Machine-learning estimates, not calculations

Task: estimate the ML-estimated r2SCAN+rVV10 result for Cmcm HfSi2(001) on C2/m CoGe(100).
Answer: work of separation (WoS) 3 J/m^2